Sc2ZrC2O in P6/mmm, no. 191 was studied in ML-r²SCAN, where its magnetization M equals 0.000 μB/atom.
Al6Fe2Te3SeO8 in P6_3/mmc, no. 194 was studied in ML-r²SCAN, where its effective mass of conduction electrons within the a–b plane equals 5.4 m_e.
Within ML-r²SCAN, EuRhSi3 in I4mm, no. 107 is found to have a Poisson's ratio σ of 0.282.
Sr2MgZnMo4 in I-4m2, no. 119 was studied in ML-r2SCAN+rVV10, where its 33 component of the elastic stiffness tensor in Voigt notation equals 99 GPa.